# Predictions of a model fitted to DFT (not calculations)

Compound & Symmetry & Case & Method & ΔE_ads(OH) at the r²SCAN level [eV] \\
\hline
CuAuMg2 & P4/mmm, No. 123 & (110) surface plane & ML-DFT (r2SCAN) & -1.33 \\